compound  space group  method  bare plasma frequency ω_pl [eV]
Ag₂Au₄ScLa  R3̄m  ML-r2SCAN  4.41
Rh₁₅Sn₅Co₄Al₁₂Ti₃  Cm  ML-r2SCAN  2.44
CuAgLa₂  Amm2  ML-r2SCAN  3.30
AgO  Pm-3n  ML-r2SCAN  3.79
GaInPt₂  P6₃/mmc  ML-r2SCAN  6.22
CrSbP  Pnma  ML-r2SCAN  2.02
In₃Sr₂N₂  P2₁/m  ML-r2SCAN  2.88
Cu₂Ni₇Ba₃  R3̄m  ML-r2SCAN  2.21